Estimates, from a fitted model

For each compound: ML-estimated C_12 [GPa]; ML-estimated volume per atom [Å³/atom]; ML-estimated total thermal conductivity [W/m·K]; ML-estimated Debye characteristic temperature [K]; ML-estimated shear modulus [GPa]
Yb0.05Lu0.95: 30.6 30.1 13.4 170 27
P2S1.7Cr0.3O3: 14.4 18.38 2.91 280 14
Cl5 Co1 Na2 Tl1: 15.2 25.7 0.78 180 8
Ga1 K1 S2: 23.0 24.9 2.77 250 14
LuB0.99Gd0.01O3: 100 11.29 7.6 480 73
Ge1 Zn2: 46.7 17.98 21.4 320 36
Cd1 Cl5 I1: 8.6 29.4 0.62 140 6.2
Au0.1Zn0.9: 66 15.06 58 270 35
K0.94Ni0.06: 3.80 67.8 52 100 1.3
Mn3 S1: 58 13.23 3.81 390 57
Ge3 N8: 39.7 12.61 21.0 510 54
LaAg0.98Pt0.02 [Pm-3m, No. 221]: 43.9 26.8 20.2 160 15
Ag1 Bi1 Se1: 25.3 26.2 0.325 120 12
Ag1 Cl4 Cs1 Zn1: 11.1 30.2 0.379 130 5.6
BaSn2.48In0.52: 26.1 31.9 6.5 180 19
Sb7 Ta3: 56 22.6 11.3 300 72
Cs1 F3 Mg1: 26.9 16.58 2.28 320 27
EuB5.52V0.48: 26.8 10.27 12.5 650 130
Fe1 O3 Sb1: 90 12.80 5.1 400 49
HgH1.9F0.1: 20.6 14.19 1.89 140 8
Er0.05Tb0.95: 25.7 31.8 7.1 170 23
KNa3Cl4: 11.6 24.6 3.87 290 13
Fe0.8648Zn0.0752O: 127 10.22 4.15 470 51
LuPt2CB2: 191 12.47 15.5 320 90